Values estimated by a neural network for materials that may not exist

When Ga1 Ta1 Zn2 (#148) is calculated with ML-r2SCAN meta-GGA (remark: without LO-TO splitting), the highest phonon wavenumber at q = 0 (without LO–TO splitting) is 249 cm^-1.
We ran ML-r2SCAN+rVV10 on a neutral Va_Rb center in Li1 Rb2 S4 V1 (#82) (Rb-rich) and found that its ΔEf is 4.09 eV.
When Br1 Ge1 N3 Sc2 (#65) is calculated with ML-HSE06 hybrid DFT, the predicted band-gap energy is 2.09 eV.
We ran an ML model of the study of adsorption in HSE06+D4 (starting from r2SCAN's structures) on the (0001) surface of Pd3S4 (R-3m) and found that its adsorption energy ΔE_S calculated with HSE06+D4 is 0.64 eV.